Estimated by a model fitted to DFT

Within ML-estimated r2SCAN+rVV10, cubic Y₂C₃(110) on cubic InAs(110) (remark: this method failed a lab check: work of separation) is found to have an ideal work of separation (W_sep) of 1.62 J m⁻².
Cr(110) deposited on HfO₂(100) (polar orthorhombic hafnia type) was studied in ML-estimated r2SCAN+rVV10 (remark: this method failed a lab check: a work of adhesion's change between two substrates), where its separation work equals 2.21 J m⁻².
hexagonal Si₃N₄(0001) on cubic ZnS(111)A was studied in ML-estimated r2SCAN+rVV10, where its ideal work of separation (W_sep) equals 1.63 J m⁻².
Within ML-estimated r2SCAN+rVV10, Fm-3m Cu(100) on Fd-3m ZrW2(110) is found to have an ideal work of separation (W_sep) of 4.02 J m⁻².
F-43m CuI(110) on P4mm BaTiO3(210) was studied in ML-estimated r2SCAN+rVV10, where its ideal work of separation (W_sep) equals 0.56 J m⁻².
hexagonal ZrTe(101̄1) on cubic MgCu₂(100) was studied in ML-estimated r2SCAN+rVV10, where its ideal work of separation (W_sep) equals 2.16 J m⁻².
Within ML-estimated r2SCAN+rVV10, hexagonal Hf₅Ge₃(101̄1) on tetragonal Y₂BiO₂(103) is found to have an ideal work of separation (W_sep) of 2.01 J m⁻².
Within ML-estimated r2SCAN+rVV10, orthorhombic YGe₃(010) on cubic AcH₂(110) is found to have an ideal work of separation (W_sep) of 1.73 J m⁻².
tetragonal Sn(100) on cubic GaP(110) was studied in ML-estimated r2SCAN+rVV10 (remark: this method failed a lab check: work of separation), where its ideal work of separation (W_sep) equals 0.81 J m⁻².
cubic SrHg(111) on rhombohedral B₁₃C₂(0001) was studied in ML-estimated r2SCAN+rVV10, where its ideal work of separation (W_sep) equals 2.64 J m⁻².
orthorhombic PtGe₂(010) on orthorhombic SrHfO₃(101) was studied in ML-estimated r2SCAN+rVV10 (remark: this method failed a lab check: work of separation), where its ideal work of separation (W_sep) equals 1.18 J m⁻².
Within ML-estimated r2SCAN+rVV10, Cmcm Y3Ge4(001) on Im-3m Fe(111) is found to have an ideal work of separation (W_sep) of 2.99 J m⁻².
Pm-3m NiAl(110) on P63/mmc InGaO3(11-20) was studied in ML-estimated r2SCAN+rVV10 (remark: this method failed a lab check: work of separation), where its ideal work of separation (W_sep) equals 1.77 J m⁻².
Within ML-estimated r2SCAN+rVV10, P4/mmm TiAl(101) on Pca21 HfO2(100) (remark: this method failed a lab check: work of separation) is found to have an ideal work of separation (W_sep) of 1.96 J m⁻².
Within ML-estimated r2SCAN+rVV10, Sn(100) on Ti2N(101) (anti-rutile structure) (remark: this method has passed no lab check, and failed one on pairs that react) is found to have a separation work of 2.51 J m⁻².
Fm-3m ThGe(100) on Pa-3 ZnSe2(110) was studied in ML-estimated r2SCAN+rVV10 (remark: this method failed a lab check: work of separation), where its ideal work of separation (W_sep) equals 1.8 J m⁻².
Within ML-estimated r2SCAN+rVV10, cubic LaMg₃(100) on tetragonal Si₃Ge(112) [diamond structure (110)] (remark: this method failed a lab check: work of separation) is found to have an ideal work of separation (W_sep) of 2.55 J m⁻².
Within ML-estimated r2SCAN+rVV10, P4/mmm MnIr(110) on Pnma HfSi(001) is found to have an ideal work of separation (W_sep) of 4.34 J m⁻².
Within ML-estimated r2SCAN+rVV10, tetragonal NbAs(001) on orthorhombic YSi(111) is found to have an ideal work of separation (W_sep) of 3.39 J m⁻².
P-421c Pd4S(100) on Pm-3m YPt3(111) was studied in ML-estimated r2SCAN+rVV10, where its ideal work of separation (W_sep) equals 3.48 J m⁻².
orthorhombic FeAl₆(100) on rhombohedral PtCoO₂(011̄2) was studied in ML-estimated r2SCAN+rVV10, where its ideal work of separation (W_sep) equals 2.89 J m⁻².
tetragonal BiOCl(001) on tetragonal BaTe₃(001) was studied in ML-estimated r2SCAN+rVV10, where its ideal work of separation (W_sep) equals 0.19 J m⁻².
Within ML-estimated r2SCAN+rVV10, tetragonal AlGaAs₂(100) [zincblende (110)] on tetragonal Na₂HgO₂(001) is found to have an ideal work of separation (W_sep) of 0.27 J m⁻².
hexagonal NiSb(0001) on tetragonal NbP(101) was studied in ML-estimated r2SCAN+rVV10, where its ideal work of separation (W_sep) equals 3.31 J m⁻².
Within ML-estimated r2SCAN+rVV10, Rh(111) on TiO2-ended BaTiO3(001) (cubic perovskite structure) (remark: this method failed a lab check: a work of adhesion's change between two substrates) is found to have a separation work of 1.78 J m⁻².
cubic YZn(110) on cubic V(110) was studied in ML-estimated r2SCAN+rVV10, where its ideal work of separation (W_sep) equals 3.17 J m⁻².
cubic YSe(100) on tetragonal MgGeP₂(101) was studied in ML-estimated r2SCAN+rVV10 (remark: this method failed a lab check: work of separation), where its ideal work of separation (W_sep) equals 0.99 J m⁻².
Within ML-estimated r2SCAN+rVV10, tetragonal Sn(100) on tetragonal ZrAl₃(001) is found to have an ideal work of separation (W_sep) of 1.86 J m⁻².
I-42d ZnGeP2(101) on I-42d CuGaS2(101) was studied in ML-estimated r2SCAN+rVV10, where its ideal work of separation (W_sep) equals 1.08 J m⁻².
P4/mmm BaNb4O6(001) on P6/mmm NdGa2(10-12) was studied in ML-estimated r2SCAN+rVV10, where its ideal work of separation (W_sep) equals 2.08 J m⁻².
Within ML-estimated r2SCAN+rVV10, hexagonal YbSi₂(101̄1) on hexagonal Tm(101̄1) is found to have an ideal work of separation (W_sep) of 2.47 J m⁻².
cubic PrPt₂(100) on tetragonal CaWO₄(001) was studied in ML-estimated r2SCAN+rVV10 (remark: this method failed a lab check: work of separation), where its ideal work of separation (W_sep) equals 1.42 J m⁻².